{"formula": "NbFe3Y2", "sg": "R3m", "xc": "ML-DFT-r2SCAN", "T_Debye [K]": 319}
{"formula": "BiMnBaF", "sg": "P4/nmm", "xc": "ML-DFT-r2SCAN", "magnetisation μ0M [T]": 0.000}
{"formula": "NaVCd4Ag6Cl12", "sg": "F-43m", "xc": "ML-DFT-r2SCAN", "universal elastic anisotropy index": 1.11}
{"formula": "Ga₂Pd₆Sr₃", "sg": "Im3̄m", "xc": "ML-DFT-r2SCAN", "ε2^inter(0.5 eV)": 66}
{"formula": "IrNbZr₂", "sg": "Ama2", "xc": "ML-DFT-r2SCAN", "T_Debye [K]": 292}
{"formula": "NaTiPbNO6", "sg": "R3", "xc": "ML-DFT-r2SCAN", "estimated slope of Eg versus the natural logarithm of volume [eV]": 2.01}
{"formula": "Nb₄Ta₈Sc₁₀Mg₅Hf₃", "sg": "P4/mmm", "xc": "ML-DFT-r2SCAN", "Fermi-level DOS including spin-orbit effects [per eV per atom]": 0.94}
{"formula": "Ga₃Se₂SBr₃", "sg": "P1̄", "case": "at T = 300 K", "xc": "ML-r2SCAN+rVV10", "phonon thermal conductivity (κph) [W m-1 K-1]": 1.12}
{"formula": "TiZr₃Ba₄O₁₂", "sg": "P1", "xc": "ML-DFT-r2SCAN", "maximum thickness-mode electromechanical coupling coefficient k_t² [%]": 5.14}
{"formula": "Y₃La₂As₁₅Se₃₀", "sg": "P1̄", "xc": "ML-DFT-HSE06", "estimated lowest direct bandgap including spin-orbit interaction [eV]": 1.51}
{"formula": "InTi₃O", "sg": "Pm3̄m", "xc": "ML-DFT-r2SCAN", "optical reflectivity R at 633 nm [%]": 53.5}
{"formula": "C2H9Br5O7", "sg": "P-1", "xc": "ML-r2SCAN+rVV10", "valence band DOS mass [m_e]": 7.7}
{"formula": "CoAgS₂", "sg": "R3m", "xc": "ML-r2SCAN shifted to the HSE06 gap", "589 nm birefringence": 0.26}
{"formula": "CsCoC₂O₆", "sg": "P1̄", "xc": "ML-r2SCAN+U", "energy of zero-point lattice vibrations [meV per atom]": 101}
{"formula": "GaCdPS", "sg": "R3m", "case": "Se_P center", "xc": "ML-r2SCAN with HSE06 band edges", "remark": "further charges may be stable", "(-/0) defect level below the bottom of the conduction band [eV]": 0.01}
{"formula": "KRbInF5", "sg": "Cmcm", "xc": "ML-r2SCAN shifted to the HSE06 gap", "589 nm birefringence": 0.0097}
{"formula": "InKSe₂", "sg": "R3̄m", "xc": "ML-r2SCAN+rVV10", "largest phonon frequency in the Brillouin zone [cm-1]": 213}
{"formula": "Sr5AuZn6", "sg": "Cmmm", "xc": "ML-DFT-r2SCAN", "DOS at the Fermi level [per eV per atom]": 0.634}
{"formula": "NdLa₁₂Te₂As₃S₆N₃", "sg": "Pmmm", "xc": "ML-r2SCAN+rVV10", "Poisson ratio": 0.273}
{"formula": "Sn₂SrPd₃", "sg": "Cmcm", "xc": "ML-DFT-r2SCAN", "ωp,max [eV]": 4.24}
{"formula": "Sn₉Zn₂Ca₄O₂₄", "sg": "C2/m", "xc": "ML-r2SCAN+U", "first-order pressure coefficient of the electronic gap [meV/GPa]": 35}
{"formula": "Y₅SbW₄N₆", "sg": "R3̄m", "xc": "ML-DFT-r2SCAN", "phonon free energy at 298 K [meV per atom]": 17}
{"formula": "HfS₃(001) on InP(111)B, coincidence cell 2", "xc": "ML-r2SCAN+rVV10", "shortest interatomic distance across the interface [Å]": 2.76}
{"formula": "CoAgSbF₆", "sg": "P3̄1c", "xc": "ML-r2SCAN+U shifted to the HSE06 gap", "direct-transition absorption onset at α = 1 × 10⁴ cm⁻¹ [eV]": 4.25}